Learned estimates of DFT results for known or invented materials (not calculations):

We ran ML-r2SCAN with HSE06 band edges on a TiCu contact on SiGe(001) (remark: this method failed a lab check) and found that its n-type barrier height is 0.50 eV.